Estimates only: a machine-learned model predicted what each named method would give, and no value below is a calculation or measurement. Some random noise has been added.

For the binding energy of the complex (positive means attraction) for neutral defects for a defect pair of an interstitial Cu atom and an interstitial Co atom (Cu$_{\mathrm{i}}$–Co$_{\mathrm{i}}$) in zinc blende Si$_{0.5}$Ge$_{0.5}$ (F$\bar{4}$3m, No. 216, atomically ordered alloy), the ML-predicted HSE06 value is about 0.44 eV.
Density functional theory with ML-predicted HSE06 puts the pair binding energy for neutral defects (energy cost of separating the pair) for a defect pair of iron substituting for germanium and bismuth substituting for silicon in zinc-blende SiGe (long-range-ordered alloy) at about 1.77 eV.
We report the ML-predicted HSE06 incremental binding energy (separate cluster and interstitial minus the combined complex, all neutral) for an extra Na atom between lattice sites trapped by a monovacancy with three Te substituted in its first shell in diamond cubic Si (Fd-3m) as 1.3 eV.
Method: ML-predicted HSE06; property: binding energy (positive if they attract) (between neutral defects); structure: a lithium–yttrium defect pair (Li_Ge–Y_Ge) in Ge; value: 3.1 eV.
The short answer is that the ML-predicted HSE06 binding energy of the complex (positive if bound) for neutral defects for a Sr_Si-Ba_Si pair in elemental silicon is 2.6 eV.
The short answer is that the ML-predicted HSE06 interstitial trapping energy for vanadium at an interstitial site added to a vacancy whose nearest neighbours include three In in diamond cubic silicon (remark: all defects neutral) is 1.74 eV.
System: an interstitial Cu atom added to the dopant-decorated vacancy N4V in Si; functional: ML-predicted HSE06; incremental binding energy (separate cluster and interstitial minus the combined complex, all neutral): 0.46 eV.
The cluster binding energy (isolated neutral vacancy and dopants minus the neutral cluster) obtained with ML-predicted HSE06 for a vacancy decorated with three N on adjacent substitutional sites in Si is about 7.4 eV.
Question: For Ru on Si's site next to S on Si's site in zinc-blende SiGe (F-43m, an ordered alloy), what is the binding energy E$_b$ (neutral defects, isolated defects minus complex) in ML-predicted HSE06? Answer: 1.30 eV.
Using ML-predicted HSE06, we find that the E_bind (positive means attraction) for neutral defects for Re on Si's site next to interstitial N in diamond cubic Si (Fd-3m) is about 1.8 eV.
For a system consisting of the vacancy-dopant cluster BV in germanium after capturing N at an interstitial site (remark: all defects neutral), the ML-predicted HSE06 interstitial-to-cluster binding energy is about 3.76 eV.
Note that the ML-predicted HSE06 binding energy (positive if they attract) (between neutral defects) for the H–Ni complex (H(Ge)–Niᵢ) in diamond-cubic Ge (Fd3̄m, #227) is 2.9 eV.
Turning to Ag on Si's site next to interstitial F in diamond cubic Si (Fd-3m), the ML-predicted HSE06 pair binding energy for neutral pair from neutral constituents (energy cost of separating the pair) amounts to 1.1 eV.
For reference, the ML-predicted HSE06 binding energy (neutral defects, positive if bound) for C on Si's site next to interstitial Pt in diamond cubic Si (Fd-3m) is about 0.5 eV.
When the N_Ge–Hf_i complex in zincblende Si0.5Ge0.5 (chemically ordered alloy) is treated with ML-predicted HSE06, the binding energy (positive if they attract) (between neutral defects) is 2.7 eV.
With the ML-predicted HSE06 functional, the complex binding energy (neutral defects, positive = bound) for Al on Ge's site next to Al on Ge's site in zinc-blende SiGe (F-43m, an ordered alloy) works out to 0.7 eV.
At the ML-predicted HSE06 level, the E<sub>b</sub> for neutral pair from neutral constituents (positive means attraction) for Y<sub>Si</sub>-Ge<sub>Si</sub> in Si is 0.05 eV.
